# Values estimated by a neural network for possibly hypothetical materials (not calculations)

ML-r²SCAN gives the Co(Zr) alloy at 850 K a free energy change per solute atom on segregation from the bulk to grain boundaries of -0.97 eV. ML-r²SCAN gives C in Ni at 800 K a free energy change per solute atom on segregation from the bulk to grain boundaries of -0.80 eV. ML-r²SCAN gives Mo in Al at 650 K a free energy change per solute atom on segregation from the bulk to grain boundaries of -0.34 eV. ML-r²SCAN gives the Ag(Br) alloy at 400 K a free energy change per solute atom on segregation from the bulk to grain boundaries of -0.60 eV.